Approximate values: calculated results with some random noise added.

What does approximate r²SCAN give for the segregation energy (from the interior of Ge) of the Ge/Si(110) heterostructure with an interfacial Ge or Si atom replaced by Ga (2D concentration of 1.59×10¹⁴ atoms per cm²)? about 0.07 eV.
Note that the approximate dielectric-dependent hybrid + SOC electron barrier from the first layer into the second for the β-Ga<sub>1.75</sub>In<sub>0.25</sub>O<sub>3</sub>/β-Ga<sub>1.75</sub>Al<sub>0.25</sub>O<sub>3</sub> heterojunction, (001) orientation, at the in-plane lattice constant of β-In<sub>0.25</sub>Ga<sub>1.75</sub>O<sub>3</sub> is 0.5 eV.
In this work, the metastable transition level below conduction band (-2/-3) for a Ca<sub>La</sub>-Vac<sub>La</sub> pair in rhombohedral perovskite AlLaO<sub>3</sub> at the approximate HSE06 level is 4.25 eV.
Using approximate r²SCAN, we find that the segregation energy per defect for a Σ = 13 (320) molybdenum grain boundary with B inserted into interstice 1 is about -3.0 eV.
Estimated conduction offset (film less substrate) for Pnma GeS(100) on P63/mmc Al5C3N(0001) (approximate r2SCAN+rVV10 with HSE06 band edges): about -0.49 eV.
For As on Si's site next to interstitial O in alpha-quartz SiO2 (P3221) (remark: the host may rearrange around As_Si–O_i(-3); As_Si–O_i(-3) may not be converged), the approximate r²SCAN transition level above valence band (-1/-3) is about 5.51 eV.
According to approximate r²SCAN, the metastable transition level above valence band (+1/0) for a C<sub>O</sub>-Cu<sub>i</sub> pair in monoclinic HfO<sub>2</sub> (P2<sub>1</sub>/c) (remark: a level of C_O–Cu_i may be missing) equals 2.1 eV.
When a La<sub>Hf</sub>-Si<sub>Hf</sub> pair in monoclinic HfO<sub>2</sub> (P2<sub>1</sub>/c) is treated with approximate HSE06, the binding energy (positive if they attract) (between neutral defects) is about 0.53 eV.
The value we adopt for the approximate r2SCAN+rVV10 with HSE06 band edges valence offset (film less substrate) of P4/mbm KAlF4(001) on P4/mmm K2PdCl4(001) is about -2.84 eV.
